Learned estimates of DFT results for known or invented materials (not calculations).

When the LaRhPtP (001) surface (space group P4/nmm) is calculated with ML-r2SCAN, the work function is 2.53 eV. We ran ML-r²SCAN+rVV10 on Ca3SiO (space group I4_1/a) and found that its estimated band gap is 0.48 eV. When the TaN(11−20) (ε-TaN type)/Rh(111) interface is calculated with ML-r²SCAN+rVV10 (remark: this method failed a lab check), the work of separation is 3.01 J/m². We ran ML-r²SCAN+U on NiCo3O8 (space group C2/m) and found that its hole mass is 3.02 m_e. We ran ML-r²SCAN with hybrid band edges on amorphous P2O3 on GaN (remark: a learned potential made the glass; this method failed a lab check) and found that its electron barrier is 4.64 eV. When SiYAlON glass (25.1 at.% Si, 8.6 at.% Y, 5.5 at.% Al, 39.5 at.% O and 21.3 at.% N) is calculated with ML-HSE06 (remark: a learned potential made the glass), the estimated gap with tail states is 4.52 eV. We ran ML-DD-RSH-CAM on a S antisite on the Co site (S_Co) in CdCo3S4 (space group P-43m) (remark: further charges may be stable) and found that its transition level above valence band (0/-1) is 2.12 eV. We ran ML-r²SCAN+rVV10 with HSE06 band edges on Mo3B2(100) [P4/mbm] on Sr4P2O(110) [I4/mmm] (remark: this method failed a lab check) and found that its electron barrier is 0.41 eV. We ran ML-r2SCAN on LaSn6Sb3Te3Ru3 (space group P1) and found that its shear modulus is 51 GPa. When Ca2TaN3 (space group Cmc2_1) is calculated with ML-HSE06, the estimated band gap is 3.82 eV. When K2LiPaS4 (space group P1) (300 K) is calculated with ML-r2SCAN, the isotopically pure lattice thermal conductivity is 1.28 W/(m K). We ran ML-r2SCAN on a neutral Cu vacancy in Pd3Pt3Cu2 (space group Pmmm) (Cu-rich) and found that its formation energy is 1.22 eV.